Surrogate-model predictions

ML-r²SCAN+rVV10 predicts that Bi (0001)/Pd (110) has a work of separation of 2.34 J/m².

ML-r²SCAN+rVV10 gives P6422 TaSi2(10-10) on I-42d CuInSe2(110) (remark: this method failed a lab check: work of separation) a work of separation of 1.71 J/m².

ML-r²SCAN+rVV10 predicts that TaMoN (001)/CuSe2 (010) has a work of separation of 1.38 J/m².

ML-r²SCAN+rVV10 predicts that Cu2SnTe3 (010)/TiB (001) has a work of separation of 2.54 J/m².

ML-r²SCAN+rVV10 gives Pb (111)/NaRhO2 (10-14) (remark: this method failed a lab check: work of separation) a work of separation of 1.21 J/m².

ML-r²SCAN+rVV10 gives WO2 (111) (tugarinovite structure) with a Ni (001) overlayer (remark: this method has passed no lab check, and failed one on pairs that react) a work of separation of 2.42 J/m².

ML-r²SCAN+rVV10 predicts that HoRh (110)/CdAs2O6 (10-10) (remark: this method failed a lab check: work of separation) has a work of separation of 3.72 J/m².

ML-r²SCAN+rVV10 predicts that Ni3N (11-21)/TeO2 (100) (remark: this method failed a lab check: work of separation) has a work of separation of 1.07 J/m².